Surrogate-model predictions

Task: estimate the ML-estimated hybrid DFT (HSE06) result for the B(Si)-Sb(Si) complex in quartz (SiO2) (P3221).
Answer: binding energy of the complex ((B(Si)–Sb(Si))[0] formed from B(Si)[−1] + Sb(Si)[+1], isolated defects minus complex) 1.48 eV

Q: What does estimated hybrid DFT (HSE06) give for the P(O)-S(O) complex in α-quartz GeO2?
A: The binding energy of the complex ((P(O)–S(O))[−1] formed from P(O)[−1] + S(O)[0], isolated defects minus complex) is 0.5 eV.

Task: estimate the surrogate hybrid DFT (HSE06) result for the Mo(Sn)-N(O) complex in alpha-SnO.
Answer: binding energy of the complex ((Mo(Sn)–N(O))[+1] formed from Mo(Sn)[+2] + N(O)[−1], isolated defects minus complex) 0.83 eV

Q: What does estimated hybrid DFT (HSE06) give for the C(O)-Zr(Be) complex in wurtzite BeO?
A: The binding energy of the complex (EF = Ev + Eg/2, isolated defects minus complex) is 4.51 eV.

Task: estimate the surrogate hybrid DFT (HSE06) result for the Br(Ge)-H(i) complex in diamond-cubic Ge (Fd-3m).
Answer: binding energy of the complex ((Br(Ge)–H(i))[+2] formed from Br(Ge)[+1] + H(i)[+1], isolated defects minus complex) 1.5 eV

Task: estimate the estimated hybrid DFT (HSE06) result for the C(Ce)-Hf(Ce) complex in cubic CeO2.
Answer: binding energy of the complex (neutral defects, isolated defects minus complex) 0.54 eV

Q: What does surrogate hybrid DFT (HSE06) give for the W(Ga)-Mn(i) complex in zinc-blende GaAs (remark: shallow levels aren't counted)?
A: The (+2/+1) level relative to the valence band maximum is 0.48 eV.

Task: estimate the surrogate hybrid DFT (HSE06) result for the S(Si)-Cu(i) complex in diamond cubic Si (Fd-3m).
Answer: binding energy of the complex (neutral defects, isolated defects minus complex) 1.14 eV